Values estimated by a neural network for known or invented materials:

We ran ML-r²SCAN shifted to the HSE06 gap on rhombohedral Cd4 O8 Ti1 Zr1 (R-3, rhombohedral) and found that its estimated excess of the optical onset over the energy gap is 0.483 eV. When rhombohedral Ca2 Ir3 Mn1 (R-3m, rhombohedral) is calculated with ML-r2SCAN, the transport spin polarization is 5 %. When trigonal Co1 Hf2 O13 P3 (P321, trigonal) is calculated with ML-r2SCAN, the phonon cutoff frequency is 1249 cm-1. When trigonal Ga1 S3 Si1 (P-31m, trigonal) is calculated with ML-r²SCAN+rVV10 shifted to the HSE06 gap, the real refractive index (589 nm) is 2.89.